Calculated results with some random noise added

[approximate HSE06] monoclinic HfO2 (space group P21/c), La on Hf's site next to N on O's site (remark: La_Hf–N_O(+4) may not be converged; the host may rearrange around La_Hf–N_O(+3); the host may rearrange around La_Hf–N_O(+4)): transition level ε(4+/3+) measured from the VBM = 0.47 eV
[approximate HSE06] SiC (space group F-43m), N migration by the vacancy mechanism, 3C, on C's site, paired with a vacancy of C, charge +1: migration barrier for 3D percolation = 3.71 eV
[approximate HSE06] alpha-Al2O3 (space group R-3c), interstitial O (remark: the host may rearrange around O_i(+2)): transition level ε(2+/1+) measured down from the CBM = 8.24 eV
[approximate HSE06] wurtzite gallium nitride (space group P63mc), N interstitial paired with a B dopant on a Ga site (N_i–B_Ga): transition level ε(3+/2+) measured from the VBM = 0.23 eV